RaZr2O5 (C2/m, No. 12) was studied in ML-HSE06, where its clamped-ion dielectric permittivity ε(∞) equals 3.9.

Within ML-HSE06, Na5Nb4Sn6As5S20 (Fmm2) is found to have an estimated E_gap of 1.3 eV.

Within ML-r2SCAN+rVV10, C23H14Cl2O (P-1) is found to have an effective mass of holes of 8 m0.

Within ML-r2SCAN+rVV10 with HSE06 band edges, Ibam SiS2(110) on P3121 Se(10-10) is found to have an Ev(film) - Ev(substrate) of -1.5 eV.

A (11-20) slab of Hf2Fe3Co5Pt2 (R3m, No. 160) was studied in ML-r2SCAN, where its E_vac − EF equals 4.3 eV.

Within ML-r2SCAN, YMg14Nb (Immm, No. 71) is found to have a ΔEf of 0.1 eV per atom.

silver aluminum ditelluride (I-42d, No. 122) was studied in ML-r2SCAN and r2SCAN+rVV10, where its clamped-ion dielectric permittivity ε(∞) equals 7.6.

Within ML-r2SCAN, Ca12Bi7GaGe12O48 (R-3) is found to have an estimated E_gap of 3.3 eV.

Within ML-r2SCAN with hybrid band edges, a-Zr2Co2O7 on a GaN substrate (remark: a learned potential made the glass; this method failed a lab check) is found to have a conduction band offset (insulator relative to the semiconductor) of 1.0 eV.

Within ML-r2SCAN+rVV10 with HSE06 band edges, interstitial Li in SrS (Fm-3m) (in the growth that favours it most) (remark: further charges may be stable) is found to have a midgap formation energy of -0.5 eV.

C26H36N4O8Sn (P-1, No. 2) was studied in ML-r2SCAN+rVV10, where its effective mass of holes equals 13 m0.

A (001) slab of LaCu6Zn6 (Immm, No. 71) was studied in an ML model of the study of adsorption in HSE06+D4 (starting from r2SCAN's structures), where its S adsorption energy (HSE06+D4) equals -2.5 eV.